crystal, space group, system, method, remark, result
monolayer SnSe on PtTe, -, -, ML-r2SCAN+rVV10, -, unrelaxed interfacial cleavage energy 0.42 J/m^2
MgPdScO3, R3m, -, ML-r2SCAN meta-GGA, -, estimated energy band gap 0.00 eV
CoWAl6, "P4/mmm, #123", -, ML-r2SCAN meta-GGA, -, compression modulus 143 GPa
"Sc2O3 (110) (Ia-3)/BaF2 (110) (Fm-3m) heterojunction, lattice match 2", -, -, ML-r2SCAN+rVV10 with HSE06 band edges, -, VBO (Sc2O3 − BaF2) 3.05 eV
Ti7TeO, "P3m1, #156", -, ML-r2SCAN meta-GGA, -, estimated energy band gap 0.00 eV
a-Al0.98Ti0.02Ox, -, -, ML-r2SCAN+rVV10, a learned potential made the glass, mass density (ρ) 3.20 g/cm³
a-P0.39Si0.35Y0.21Ba0.05O2.04, -, -, ML-r2SCAN+rVV10, a learned potential made the glass, mass density (ρ) 3.15 g/cm³
monolayer PbI2 on Ti(0001), -, -, ML-r2SCAN+rVV10 with HSE06 band edges, this method failed a lab check, E_c − E_F at the interface 1.24 eV
Ni4SnGe, P4/mmm, -, ML-HSE06 hybrid DFT, -, estimated energy band gap 0.00 eV
Ge0.625Si0.375/Ge0.5Si0.5 heterojunction on a (001) Ge substrate, -, -, ML-HSE06 + spin-orbit coupling, this method failed a lab check, CBO (Si0.5Ge0.5 − Si0.375Ge0.625) -0.13 eV
In2AlN3, "Cmc21, #36", Sn_In, ML-r2SCAN with HSE06 band edges, further charges may be stable, (0/+) CTL above the VBM 2.04 eV
Re (0001) on top of KCl (001) (rock salt type), -, -, ML-r2SCAN+rVV10 with HSE06 band edges, -, E_c − E_F at the interface 2.78 eV
"YIn on Si(001), with segregated S", -, -, ML-r2SCAN meta-GGA, -, areal energy density of the interface -0.39 J/m^2
Fm-3m HfO2(111) on Fm-3m BaO(100), -, -, ML-r2SCAN+rVV10, this method failed a lab check, W_sep 0.55 J/m^2
C17H12Cl2YO, "P-1, #2", -, ML-r2SCAN+rVV10, -, electron effective mass 4.9 m₀
Sb (0001) on top of Ta-terminated Ta2B (001) (CuAl2 type), -, -, ML-r2SCAN+rVV10, this method failed a lab check, W_sep 2.21 J/m^2